Estimated by a model fitted to DFT

According to estimated HSE06, Fe at an interstitial site adjacent to the S-on-O substitution in monoclinic HfO2 (remark: shallow levels aren't counted) has a -1/-2 ionization level above the VBM of 5.35 eV.
At the ML-estimated r2SCAN level, vacancy-mediated Re diffusion in Si [Fd-3m] (diamond-cubic, on Si's site, paired with a vacancy of Si, charge +2) shows a migration barrier of 1.94 eV.
According to ML-HSE06, the Li_Al-F_i complex in alpha-Al2O3 [R-3c] has a binding energy in the neutral charge state of 1.59 eV.
According to estimated HSE06, an extra C atom between lattice sites adjacent to the Ag-on-Ga substitution in β-Ga2O3 [C2/m] (remark: shallow levels aren't counted) has a transition level above valence band (+3/+2) of 0.24 eV.
At the estimated HSE06 level, the Fe_Ga-P_Ga complex in wurtzite GaN shows a binding energy with pair and constituents neutral of 1.25 eV.
According to ML-predicted r2SCAN, migration of interstitial In in SiC [P63mc] (4H, charge -1) has a kinetic barrier to long-range diffusion of 1.62 eV.
According to estimated HSE06, a single Li atom replacing Si paired with a vacancy on the Si sublattice at nearest-neighbour distance in β-Si3N4 (remark: shallow levels aren't counted) has an energy of the -3/-4 transition above the valence band top of 3.06 eV.